Estimates, from a fitted model

Columns: ML-estimated characteristic Debye temperature [K]; ML-estimated elastic modulus [GPa]
R-3 Lu3InO6 387, 190
Fd-3m Fe2Ru2O7 547, 230
HoAsPd 265, 130
Y3Fe0.2Rh0.8 210, 57
CdFe2Se4 193, 39
DyCoNi2Mo 277, 140
Yb5TaIn 157, 53
Fe0.05Co1.2Ge 407, 210
R-3m CLuN2 309, 100
In1.385Bi0.7S3 217, 53
Ca2Cu2Nb 236, 55
SrAl0.58Ga0.42Ge 283, 90
Sc0.82Y0.18Al3 553, 150
DyCe2Sb3 217, 80
BaCaSi 245, 47
GdRe2SiC 319, 240
Zr3O3Al7Ga5 392, 140
Ta0.98Hf0.02 255, 180
NiB2Ir3 315, 270
V0.97Mn0.03MoBe4 727, 320
PrCo1.6732Ge0.1068As2 308, 140
LuInPd2 231, 110
CoSbTe 332, 160
Mg3Si2Te6 187, 41